Estimates for ideal, clean interfaces

ML-r²SCAN+rVV10 run on Pnma TaVO5(100) on R-3m MgAl2Se4(0001) finished: W_sep = 0.14 J/m2
ML-r²SCAN+rVV10 run on CuAu (101) on a scheelite-type SrMoO4 (001) substrate (remark: this method failed a lab check: a work of adhesion's change between two substrates) finished: W_sep = 0.55 J/m2
ML-r²SCAN+rVV10 run on ZnTe (100) [F-43m] grown on CaMg2N2 (0001) [P-3m1] finished: W_sep = 0.92 J/m2
ML-r²SCAN+rVV10 run on TaSi2 (10-10) [P6_422] grown on ScPt (110) [Pm-3m] finished: W_sep = 3.04 J/m2
ML-r²SCAN+rVV10 run on MgS (100) [Fm-3m] grown on CaZnF4 (101) [I4_1/a] finished: W_sep = 0.92 J/m2
ML-r²SCAN+rVV10 run on YZn (100) [Pm-3m] grown on RuAl (111) [Pm-3m] finished: W_sep = 4.49 J/m2
ML-r²SCAN+rVV10 run on P4/mmm CuAu(101) on Pn-3m SiC2N4(100) (remark: this method failed a lab check: work of separation) finished: W_sep = 0.91 J/m2
ML-r²SCAN+rVV10 run on NbN (10-10) [P-6m2] grown on GeS (001) [Pnma] (remark: this method failed a lab check: work of separation) finished: W_sep = 0.63 J/m2
ML-r²SCAN+rVV10 run on GaN (111)A [F-43m] grown on Si (111) [Fd-3m] finished: W_sep = 3.4 J/m2
ML-r²SCAN+rVV10 run on Ta2Si (211) [I4/mcm] grown on NaHF2 (11-20) [R-3m] (remark: this method failed a lab check: work of separation) finished: W_sep = 0.78 J/m2
ML-r²SCAN+rVV10 run on ZrN (100) [Fm-3m] grown on Ni3C (10-14) [R-3c] finished: W_sep = 3.39 J/m2
ML-r²SCAN+rVV10 run on LaPb3 (111) [Pm-3m] grown on Cu (100) [Fm-3m] finished: W_sep = 2.02 J/m2
ML-r²SCAN+rVV10 run on 6H SiC (0001)B grown on LiRhO2 (0001) [R-3m] finished: W_sep = 2.15 J/m2
ML-r²SCAN+rVV10 run on LaRh (001) [Cmcm] grown on IrO2 (100) [P4_2/mnm] finished: W_sep = 3.5 J/m2
ML-r²SCAN+rVV10 run on ZrSi2 (010) [Cmcm] grown on MgTe2O5 (001) [Pbcn] (remark: this method failed a lab check: work of separation) finished: W_sep = 2.33 J/m2
ML-r²SCAN+rVV10 run on Tl (0001) on a N-terminated antiperovskite-type Ti3AlN (111) substrate (remark: this method has passed no lab check, and failed one on pairs that react) finished: W_sep = 1.24 J/m2
ML-r²SCAN+rVV10 run on TiN (001) on a calcium hexaboride-type LaB6 (111) substrate (remark: this method has passed no lab check, and failed one on pairs that react) finished: W_sep = 0.96 J/m2
ML-r²SCAN+rVV10 run on Fm-3m Cu(100) on P4/mmm K2PtCl4(201) (remark: this method failed a lab check: work of separation) finished: W_sep = 0.43 J/m2
ML-r²SCAN+rVV10 run on P4/mmm MnGa(001) on P63/mmc La(0001) finished: W_sep = 2.67 J/m2
ML-r²SCAN+rVV10 run on ThRh3 (111) [Pm-3m] grown on PtSe2 (0001) [P-3m1] finished: W_sep = 1.85 J/m2
ML-r²SCAN+rVV10 run on Os (0001) on a scheelite-type PbWO4 (001) substrate (remark: this method failed a lab check: a work of adhesion's change between two substrates) finished: W_sep = 1.11 J/m2
ML-r²SCAN+rVV10 run on Ti3AlN (100) [Pm-3m] grown on ZnS (110) [F-43m] (remark: this method failed a lab check: work of separation) finished: W_sep = 1.36 J/m2
ML-r²SCAN+rVV10 run on FePt (001) [P4/mmm] grown on ZrB12 (100) [Fm-3m] finished: W_sep = 4.96 J/m2
ML-r²SCAN+rVV10 run on Ni2Si (001) [Pnma] grown on SrAg5 (10-10) [P6/mmm] finished: W_sep = 2.26 J/m2